Ti2Mo4CN (C222), (100) surface by ML-DFT (r2SCAN) -> work function 4.25 eV
Au2PaSn (0001) (P63/mmc) by ML-RPBE -> adsorption energy of CO by RPBE -0.68 eV